Surrogate-model predictions

When TaMoN(001) on a hexagonal CdS(10-10) substrate is calculated with ML-predicted r²SCAN+rVV10 (remark: this method failed a lab check: work of separation), the ideal work of separation (W$_{sep}$) is 0.89 J m⁻².
We ran ML-predicted r²SCAN+rVV10 on Pm-3m HoTl(100) on P63/mmc Zn(0001) and found that its ideal work of separation (W$_{sep}$) is 2.13 J m⁻².
When CrB(111) on a monoclinic HfO$_{2}$(10-1) substrate is calculated with ML-predicted r²SCAN+rVV10 (remark: this method failed a lab check: work of separation), the ideal work of separation (W$_{sep}$) is 1.9 J m⁻².
We ran ML-predicted r²SCAN+rVV10 on tetragonal MoO$_{2}$(101) on a TmMg(100) substrate and found that its ideal work of separation (W$_{sep}$) is 4.2 J m⁻².
We ran ML-predicted r²SCAN+rVV10 on Ba(110) on Hf-ended SrHfO3(010) (orthorhombic perovskite structure) (remark: this method failed a lab check: a work of adhesion's change between two substrates) and found that its separation work is 1.34 J m⁻².
We ran ML-predicted r²SCAN+rVV10 on AlB2-type YSi$_{2}$(10-11) on a Pd(111) substrate and found that its ideal work of separation (W$_{sep}$) is 3.8 J m⁻².
We ran ML-predicted r²SCAN+rVV10 on I41/amd TiO2(112) on Pnnm InS(100) and found that its ideal work of separation (W$_{sep}$) is 0.3 J m⁻².
When Pd(111) on a hexagonal NbN(10-11) substrate is calculated with ML-predicted r²SCAN+rVV10, the ideal work of separation (W$_{sep}$) is 4.46 J m⁻².
When TiRu(111) on a Nb$_{3}$Te$_{4}$(10-10) substrate is calculated with ML-predicted r²SCAN+rVV10, the ideal work of separation (W$_{sep}$) is 2.97 J m⁻².
We ran ML-predicted r²SCAN+rVV10 on Bi$_{2}$MgO$_{6}$(100) on a CsPbF$_{3}$(100) substrate and found that its ideal work of separation (W$_{sep}$) is 0.62 J m⁻².
We ran ML-predicted r²SCAN+rVV10 on Pb(001) on VC(110) (rock salt structure) (remark: this method has passed no lab check, and failed one on pairs that react) and found that its separation work is 1.74 J m⁻².
When P63mc MoN(11-20) on Pnma SrZnO2(001) is calculated with ML-predicted r²SCAN+rVV10 (remark: this method failed a lab check: work of separation), the ideal work of separation (W$_{sep}$) is 2.04 J m⁻².
When Sr(001) on MgCO3(10−14) (calcite structure) is calculated with ML-predicted r²SCAN+rVV10 (remark: this method failed a lab check: a work of adhesion's change between two substrates), the separation work is 0.63 J m⁻².
We ran ML-predicted r²SCAN+rVV10 on PtCoO$_{2}$(0001) on a CuTe(001) substrate and found that its ideal work of separation (W$_{sep}$) is 2.62 J m⁻².
We ran ML-predicted r²SCAN+rVV10 on Pm-3n V3Sn(110) on Pnma LaYO3(001) (remark: this method failed a lab check: work of separation) and found that its ideal work of separation (W$_{sep}$) is 2.4 J m⁻².
When Cr$_{2}$AlC(0001) on a LaCuO$_{3}$(01-12) substrate is calculated with ML-predicted r²SCAN+rVV10, the ideal work of separation (W$_{sep}$) is 7.75 J m⁻².